Rough figures, taken from calculations and perturbed at random.

For the migration barrier in the (0 0 1) plane for interstitial gold diffusion in wurtzite beryllia (P63mc, charge state -1) (remark: In r2SCAN a form with the displaced host atom further from the guest, or the host further rearranged, lies up to 0.3 eV below the lowest compact form), the approximate HSE06 hybrid DFT value is 1.4 eV.
The approximate HSE06 hybrid DFT value of the association energy for neutral pair from neutral constituents (energy cost of separating the pair) for a nearest-neighbor Al_Hf–La_Zr pair in monoclinic ordered Hf0.5Zr0.5O2 (Pc, an ordered alloy) (remark: Al_Hf–La_Zr(0) can rearrange into a lower defect; the host may rearrange around Al_Hf–La_Zr(0); Al_Hf–La_Zr can rearrange into a lower defect) is about 1.34 eV.
Going by approximate HSE06 hybrid DFT, the metastable charge-state transition level (6+/5+) under the CBM for a nearest-neighbor C_O–Mo_In pair in bixbyite indium sesquioxide (remark: C_O–Mo_In(+6) has rearranged away from the named sites; C_O–Mo_In(+6) may not be converged; the host may rearrange around C_O–Mo_In(+6); a level of C_O–Mo_In may be missing) should be 1.24 eV.
Based on approximate r2SCAN meta-GGA, the impurity energy difference (In0.25Ga0.75N bulk minus GaN bulk) for Sn in place of Ga or In at the interface of In0.25Ga0.75N on GaN(0001) (2.85×10¹⁴ per cm²) is estimated at -0.20 eV.
Approximate HSE06 hybrid DFT | F as an interstitial at the interface of In0.5Al0.5As on In0.5Ga0.5As(001) (1.44×10¹⁴ per cm²) | impurity energy difference (In0.5Al0.5As bulk minus In0.5Ga0.5As bulk) | about -0.61 eV
Evaluating the free energy of solute segregation to grain boundaries for Rh solute in Ta at 400 K with approximate r2SCAN meta-GGA gives about -0.3 eV.
The approximate r2SCAN meta-GGA number for the unrelaxed W_ad of a-Al2O3 with a largely disordered LaMg metal gate, interfacial oxygen 4.5 nm⁻² (remark: a learned potential made the glass) is 3.00 J/m².
The predicted valence-band offset (PtTeS minus MoSSe) for a bilayer with MoSSe on top of PtTeS (remark: this method failed a lab check: barrier for holes), using approximate r²SCAN+rVV10 with HSE06 band edges, is -1.37 eV.
The entry for I solute in Ru at 450 K records the approximate r2SCAN meta-GGA free energy of solute segregation to grain boundaries as -1.80 eV.
Next is Sn on Hf's site next to interstitial Li in monoclinic HfO2 (P21/c), where approximate HSE06 hybrid DFT puts the association energy for neutral pair from neutral constituents (energy cost of separating the pair) at about 1.46 eV.
Q: What is the approximate HSE06 hybrid DFT association energy for neutral pair from neutral constituents (energy cost of separating the pair) for a nearest-neighbor B_Si–Sn_Si pair in low quartz (silicon dioxide)? A: about -0.05 eV.
